Estimated by a model fitted to DFT

Calculations on the 1NN complex of the Ni interstitial with the C_Ge substitutional defect in diamond-cubic Ge [Fd-3m] with ML-estimated HSE06 yield a binding energy (positive if they attract) (between neutral defects) of 0.21 eV. Calculations on F occupying one As site with a single Li interstitial as its nearest neighbour in zinc-blende GaAs with ML-HSE06 yield an association energy for F_As(-2) + Li_i(+1) → F_As–Li_i(-1) of 1.35 eV. With estimated HSE06, we obtain for one Ni atom in place of a host Ga atom and In occupying one Ga site on neighbouring sites in β-Ga2O3 a binding energy of the neutral pair of -0.01 eV. Calculations on the nearest-neighbour configuration of Zr substituting for Al and the Sn_Al substitutional defect in wurtzite AlN [P63mc] with surrogate HSE06 yield a binding energy of the pair in charge state -1 of 1.15 eV. With estimated HSE06, we obtain for C on Sn's site next to Ta on Sn's site in rutile SnO2 a fixed-charge binding energy for C_Sn(0) + Ta_Sn(+1) → C_Sn–Ta_Sn(+1) of 0.51 eV. Calculations on the V_O defect and substitutional As on the Hf site side by side in monoclinic HfO2 with estimated HSE06 yield a binding energy (attraction positive) for As_Hf(-3) + v_O(-1) → As_Hf–v_O(-4) of 1.86 eV. Calculations on Li on Sc's site next to Si on Sc's site in bixbyite Sc2O3 with ML-estimated HSE06 yield a charge-conserving binding energy for Li_Sc(-2) + Si_Sc(-1) → Li_Sc–Si_Sc(-3) of -0.01 eV. Calculations on the Na interstitial as a nearest neighbour of Cd at a site normally held by B in cubic BAs with ML-HSE06 yield an energy lowering upon pairing, Cd_B(0) + Na_i(+1) → Cd_B–Na_i(+1) of 0.45 eV. With estimated HSE06, we obtain for the nearest-neighbour pair of the In-on-B substitution and Mg at a site normally held by B in cubic BN a binding energy (positive if they attract) (Fermi level at the valence band's top) of 0.67 eV. With estimated HSE06, we obtain for Zn replacing a Ti atom paired with a Na_i interstitial in anatase TiO2 a fixed-charge binding energy for Zn_Ti(0) + Na_i(+1) → Zn_Ti–Na_i(+1) of 0.34 eV. With ML-estimated HSE06, we obtain for Mo on In's site next to Ti on In's site in cubic In2O3 a binding energy (positive if they attract) (Fermi level at the conduction band's bottom) of -0.29 eV. With ML-predicted HSE06, we obtain for Al in place of one Ga atom paired with an Y_Ga substitution in hexagonal GaN an energy gain upon Al_Ga(0) + Y_Ga(0) → Al_Ga–Y_Ga(0) of 0.03 eV. Calculations on potassium replacing a zirconium atom paired with a vacant zirconium site in monoclinic ZrO2 [P21/c] with ML-estimated HSE06 yield a stabilization energy of the pair in K_Zr(-3) + v_Zr(-2) → K_Zr–v_Zr(-5) of 0.9 eV. With ML-estimated HSE06, we obtain for Ti at a site normally held by W next to the O_S substitutional defect in bulk 2H-WS2 a binding energy (attraction positive) for O_S(0) + Ti_W(-1) → O_S–Ti_W(-1) of 0.37 eV. With surrogate HSE06, we obtain for substitutional palladium on the silicon sublattice paired with selenium replacing a silicon atom in diamond cubic Si a binding energy (positive if they attract) (Pd_Si(0) + Se_Si(+2) → Pd_Si–Se_Si(+2)) of 1.06 eV. With ML-predicted HSE06, we obtain for B on Zn's site next to Sn on Zn's site in crystalline InGaZnO4, with Ga and Zn ordered in rows a neutral-state association energy of 0.25 eV. With ML-estimated HSE06, we obtain for Na in place of one Ge atom next to a S_O substitution in quartz-type GeO2 a binding energy for Na_Ge(-2) + S_O(0) → Na_Ge–S_O(-2) of 1.83 eV. Calculations on Hf on Si's site next to a vacancy of Si in beta-Si3N4 with ML-HSE06 yield a binding energy (positive if they attract) (between neutral defects) of 1.34 eV. With surrogate HSE06, we obtain for a single Cu interstitial next to B occupying one Al site in θ-Al2O3 a binding energy associated with B_Al(0) + Cu_i(+2) → B_Al–Cu_i(+2) of 0.79 eV. With ML-HSE06, we obtain for a Nb atom occupying an In site paired with a S atom occupying a P site in zinc-blende InP a fixed-charge binding energy (q = +3) of -0.93 eV. Calculations on the Ge_In-Ta_In pair in CuAu-I ordered InGaAs2 [P-4m2] (an ordered alloy) with ML-estimated HSE06 yield a binding energy (attraction positive) for Ge_In(+1) + Ta_In(+1) → Ge_In–Ta_In(+2) of -0.25 eV. With ML-predicted HSE06, we obtain for S in place of one O atom paired with the Mg vacancy in B1 MgO a binding energy of the complex formed via S_O(+3) + v_Mg(+1) → S_O–v_Mg(+4) of 6.01 eV. Calculations on the nearest-neighbour pair of the Be-on-Hf substitution and Li at a site normally held by Hf in HfZrO4 [Pc] (an ordered alloy) with estimated HSE06 yield a binding energy (positive if they attract) (between neutral defects) of 1.75 eV. With estimated HSE06, we obtain for one Cu atom in an interstitial position and the Mn_i defect on neighbouring sites in zinc-blende ZnTe an association energy for Cu_i(+1) + Mn_i(+1) → Cu_i–Mn_i(+2) of 0.01 eV. With surrogate HSE06, we obtain for a Sn atom occupying a La site beside Li at a La site in hexagonal La2O3 [P-3m1] a pair binding energy (Li_La(0) + Sn_La(+1) → Li_La–Sn_La(+1)) of 0.54 eV. Calculations on the nearest-neighbour pair of the F_O substitutional defect and a single Mo atom replacing La in rhombohedral LaAlO3 with ML-estimated HSE06 yield a binding energy of the complex formed via F_O(+1) + Mo_La(0) → F_O–Mo_La(+1) of 0.15 eV. Calculations on In on Si's site next to interstitial Cr in 4H-SiC with ML-HSE06 yield a stabilization energy of the pair in In_Si(-1) + Cr_i(+2) → In_Si–Cr_i(+1) of 1.38 eV. Calculations on the nearest-neighbour configuration of the S_O substitutional defect and the Cu vacancy in Cu2O [Pn-3m] with ML-HSE06 yield a charge-neutral pair binding energy of 1.34 eV. With ML-estimated HSE06, we obtain for a potassium interstitial beside a Ca_Si substitution in alpha-quartz SiO2 a binding energy evaluated at the valence band's top of 0.12 eV. Calculations on the first-neighbour pair formed by the N_C substitutional defect and one O atom in place of a host C atom in diamond with ML-HSE06 yield a binding energy (positive if they attract) (N_C(0) + O_C(-1) → N_C–O_C(-1)) of 4.43 eV. With ML-predicted HSE06, we obtain for B occupying one Ga site with the Be-on-Ga substitution as its nearest neighbour in cubic GaP a binding energy for all-neutral constituents of -0.07 eV. With ML-estimated HSE06, we obtain for Mg at a Ca site next to Y on the Ca site in fluorite CaF2 a binding energy (positive if they attract) (Mg_Ca(0) + Y_Ca(+1) → Mg_Ca–Y_Ca(+1)) of 0.16 eV.